Estimates for ideal, clean interfaces

compound; functional; remark; work of separation [J/m²]
I41md NbP(001) on Cmc21 K2Se3(010); ML-estimated r2SCAN+rVV10; this method failed a lab check: work of separation; 2.78
NbP(101) [I4_1md] on Ba3SiO5(112) [I4/mcm]; ML-estimated r2SCAN+rVV10; this method failed a lab check: work of separation; 0.81